According to ML-r2SCAN+U shifted to the HSE06 gap, CaYNiF7 (Pmn21) has a photon energy at which the direct absorption coefficient reaches 1 μm⁻¹ of 6.86 eV. According to ML-r2SCAN+U shifted to the HSE06 gap, Ba$_3$MnCr$_2$TeO$_{11}$ (P6$_3$/mmc) has a photon energy at which the direct absorption coefficient reaches 1 μm⁻¹ of 2.68 eV. According to ML-r2SCAN+rVV10 shifted to the HSE06 gap, C$_{16}$H$_{18}$P$_4$O$_4$ (P$\bar{1}$) has a photon energy at which the direct absorption coefficient reaches 1 μm⁻¹ of 4.55 eV. At the ML-r2SCAN shifted to the HSE06 gap level, LiTlF$_4$ (I4$_1$/a) shows a photon energy at which the direct absorption coefficient reaches 1 μm⁻¹ of 4.89 eV. At the ML-r2SCAN+rVV10 shifted to the HSE06 gap level, LiZnPS$_4$ (I$\bar{4}$) shows a photon energy at which the direct absorption coefficient reaches 1 μm⁻¹ of 4.34 eV. According to ML-r2SCAN+U shifted to the HSE06 gap, Pr$_2$HfCu$_2$NiO$_7$ (P2$_1$/c) has a photon energy at which the direct absorption coefficient reaches 1 μm⁻¹ of 3.47 eV. At the ML-r2SCAN shifted to the HSE06 gap level, Al$_2$U$_2$O$_7$(TeO$_3$)$_2$ (P$\bar{1}$) shows a photon energy at which the direct absorption coefficient reaches 1 μm⁻¹ of 4.05 eV. According to ML-r2SCAN+rVV10 shifted to the HSE06 gap, Ag2(NH3)4SeO4 (P-421c) has a photon energy at which the direct absorption coefficient reaches 1 μm⁻¹ of 4.56 eV. According to ML-r2SCAN+rVV10 shifted to the HSE06 gap, LiAgNpCl6 (P-31c, #163) has a photon energy at which the direct absorption coefficient reaches 1 μm⁻¹ of 3.07 eV. At the ML-r2SCAN+U+rVV10 shifted to the HSE06 gap level, WH$_2$F$_2$ (C2/m) shows a photon energy at which the direct absorption coefficient reaches 1 μm⁻¹ of 3.12 eV. According to ML-r2SCAN shifted to the HSE06 gap + spin-orbit coupling, KAlSe$_2$ (I4/mcm) has a photon energy at which the direct absorption coefficient reaches 1 μm⁻¹ of 3.98 eV. According to ML-r2SCAN shifted to the HSE06 gap + spin-orbit coupling, CsNbAc2O6 (Pmn21) has a photon energy at which the direct absorption coefficient reaches 1 μm⁻¹ of 4.90 eV. At the ML-r2SCAN shifted to the HSE06 gap level, BaCaZnN$_2$ (I4mm) shows a photon energy at which the direct absorption coefficient reaches 1 μm⁻¹ of 1.89 eV. At the ML-r2SCAN+rVV10 shifted to the HSE06 gap level, K$_8$Na$_3$Sb$_3$Br$_{32}$ (C2) shows a photon energy at which the direct absorption coefficient reaches 1 μm⁻¹ of 1.73 eV. At the ML-r2SCAN+rVV10 shifted to the HSE06 gap level, C12H10ClN3O2S (P-1) shows a photon energy at which the direct absorption coefficient reaches 1 μm⁻¹ of 3.64 eV. At the ML-r2SCAN shifted to the HSE06 gap level, GdYO$_3$ (Pnma) shows a photon energy at which the direct absorption coefficient reaches 1 μm⁻¹ of 6.19 eV. At the ML-r2SCAN+rVV10 shifted to the HSE06 gap level, SiSn$_7$Pb$_7$CCl$_{10}$O$_2$ (P1) shows a photon energy at which the direct absorption coefficient reaches 1 μm⁻¹ of 1.94 eV. At the ML-r2SCAN+U shifted to the HSE06 gap level, Ca2TiVO6 (P42nm) shows a photon energy at which the direct absorption coefficient reaches 1 μm⁻¹ of 3.00 eV. According to ML-r2SCAN+U shifted to the HSE06 gap, Ca2CoMoO6 (P-1, #2) has a photon energy at which the direct absorption coefficient reaches 1 μm⁻¹ of 2.68 eV. At the ML-r2SCAN+rVV10 shifted to the HSE06 gap level, Si$_{18}$H$_{18}$CoSe$_4$O$_6$ (P$\bar{1}$) shows a photon energy at which the direct absorption coefficient reaches 1 μm⁻¹ of 2.93 eV. According to ML-r2SCAN shifted to the HSE06 gap, Mn$_2$ZrS$_4$ (P4$_1$22) has a photon energy at which the direct absorption coefficient reaches 1 μm⁻¹ of 1.99 eV. According to ML-r2SCAN+U shifted to the HSE06 gap, Co$_2$TcO$_4$(OH)$_3$ (Cmcm) has a photon energy at which the direct absorption coefficient reaches 1 μm⁻¹ of 3.02 eV. According to ML-r2SCAN+rVV10 shifted to the HSE06 gap, GaRhSe$_3$ (Pnma) has a photon energy at which the direct absorption coefficient reaches 1 μm⁻¹ of 2.08 eV. At the ML-r2SCAN+rVV10 shifted to the HSE06 gap level, BaCa$_2$N$_2$ (P$\bar{3}$m1) shows a photon energy at which the direct absorption coefficient reaches 1 μm⁻¹ of 2.51 eV. According to ML-r2SCAN shifted to the HSE06 gap, Na$_4$CdOF$_4$ (P4/mmm) has a photon energy at which the direct absorption coefficient reaches 1 μm⁻¹ of 4.00 eV. According to ML-r2SCAN shifted to the HSE06 gap, Y$_7$MoSi$_8$O$_{28}$ (P1) has a photon energy at which the direct absorption coefficient reaches 1 μm⁻¹ of 5.11 eV. At the ML-r2SCAN shifted to the HSE06 gap level, TlBiIF$_3$ (C2/m) shows a photon energy at which the direct absorption coefficient reaches 1 μm⁻¹ of 3.55 eV. According to ML-r2SCAN+rVV10 shifted to the HSE06 gap, BaMg$_3$SnTe$_5$ (Pmn2$_1$) has a photon energy at which the direct absorption coefficient reaches 1 μm⁻¹ of 2.28 eV. According to ML-r2SCAN shifted to the HSE06 gap, stannite Cu$_2$CoSnSe$_4$ has a photon energy at which the direct absorption coefficient reaches 1 μm⁻¹ of 1.12 eV. At the ML-r2SCAN+rVV10 shifted to the HSE06 gap level, Rb$_2$ZrBr$_8$ (C2/m) shows a photon energy at which the direct absorption coefficient reaches 1 μm⁻¹ of 3.20 eV. According to ML-r2SCAN+rVV10 shifted to the HSE06 gap, NiAs$_2$Se$_4$ (C2/m) has a photon energy at which the direct absorption coefficient reaches 1 μm⁻¹ of 1.22 eV. At the ML-r2SCAN+rVV10 shifted to the HSE06 gap level, Hf6IrMo11O48 (Cm) shows a photon energy at which the direct absorption coefficient reaches 1 μm⁻¹ of 2.46 eV.